formula; symmetry; case; functional; remark; result
Sc3MnFe8; R3m; neutral Fe vacancy, Fe-rich; ML-r²SCAN; -; defect formation energy 2.18 eV
Au3BiGa2; Pmmn, #59; -; ML-r²SCAN; -; plasma frequency 5.56 eV
amorphous Se0.65Ge0.23Sb0.12; -; -; ML-HSE; a learned potential made the glass; predicted gap without tail states 2.25 eV
Ca3Ga2O14Sn4; C2, #5; -; ML-r²SCAN; -; electronic permittivity by r2SCAN 3.55
In; I4/mmm, #139; Mn in dilute solid solution; ML-r²SCAN; -; heat of solution from its element 0.41 eV
amorphous Ta0.6La0.4O2.1 on Si; -; -; ML-r²SCAN with hybrid band edges; "a learned potential made the glass; this method failed a lab check"; electron barrier 1.27 eV
LaO6ScSnZn; P2_1/c, #14; -; ML-r²SCAN; -; static permittivity 21.4
HfSi; Pnma, #62; interstitial silicon diffusion, path: the easiest; ML-r²SCAN on a learned potential's paths; -; migration barrier 0.91 eV